Surrogate-model predictions

| crystal | functional | W_sep [J/m²] |
|---|---|---|
| P63/mmc Ti2AlN(0001) on Pm-3m YPd3(111) | estimated r²SCAN+rVV10 | 4.48 |